Estimates, from a fitted model

# ML-estimated polycrystalline shear modulus [GPa]; ML-estimated Youngs modulus [GPa]; ML-estimated thermal conductivity κ [W/(m K)]; ML-estimated melting point T_m [kelvin]
Cs3Dy2Cl9 = 9 23.6 0.70 1106
Ba0.92Ni4Sb11.24Sn0.76 = 42 106 11.4 1102
CMn2Rh = 80 210 14.9 1590
CuSiTeSe = 24 62 2.54 982
SrSi0.54Ga0.46Ge = 36 84 6.0 1227
TiRh2 = 90 238 16.5 1815
La0.73Ga0.27As = 39 95 1.66 1834
ScCdCo = 40 109 17.1 1172
BrCl2.95I0.05 = 4.2 10.8 0.92 225
Cr2BS = 110 273 12.1 1761
Al0.768Ge0.032Co6.32W0.88 = 100 264 19.5 1540
Al(TiN)2 = 130 313 11.4 2347
Mg3Bi2Si3O12 = 52 132 2.36 1475
Ag2Cr(SO4)2 = 22 55 1.14 999
CrPdRu = 100 272 31.5 1748
Gd2Zr2Te7 = 24 58 0.79 1527
BeGa2Fe4P2O13 = 52 132 2.70 1495
Dy2Se3 = 33 83 1.48 1923
MgAlCo2 = 90 215 71 1486
GeMoSeS3 = 25 61 4.80 1123
ZnAl2 = 32 86 139 853
CsIr2H3S3 (P21/c) = 12 30.0 2.29 761
Yb3AgF10 = 35 95 1.65 1337
Na2Ni2H4P6O14 = 25 62 2.60 834